ML estimates for possibly hypothetical materials (not simulated directly):

the titanium nitride (110)/monolayer tin diselenide junction was studied in ML-r2SCAN+rVV10 with HSE06 band edges (remark: this method failed a lab check), where its n-type Schottky barrier equals 0.12 eV.

the platinum(111)/monolayer WSi2N4 junction was studied in ML-r2SCAN+rVV10 with HSE06 band edges (remark: this method failed a lab check), where its n-type Schottky barrier equals 1.98 eV.

monolayer BiOI on Fe(100) was studied in ML-r2SCAN+rVV10 with HSE06 band edges (remark: this method failed a lab check), where its n-type Schottky barrier equals -0.70 eV.

the iridium(110)/monolayer bismuth oxychloride junction was studied in ML-r2SCAN+rVV10 with HSE06 band edges (remark: this method failed a lab check), where its n-type Schottky barrier equals -0.23 eV.